Estimates, from a fitted model

Columns: ML-estimated elastic constant C13 [GPa]; ML-estimated enthalpy of formation [eV/atom]
LaAgO2 = 67 -2.40
AgBr$_{0.4}$I$_{0.6}$ = 27.7 -0.37
SiGe$_2$W$_5$ = 173 -0.05
GeB$_2$Mo$_5$ (No. 140) = 192 -0.36
NaMn$_3$ = 22.2 0.07
La$_5$Cu$_2$Sn = 35.1 -0.39
RbGaSe$_2$ (No. 140) = 13.1 -1.12
Ni$_3$RuBr$_9$ = 8.1 -0.62